Q: What does ML-r²SCAN give for Cr4Y in Pmmm?
A: The estimated band-gap energy is 0.00 eV.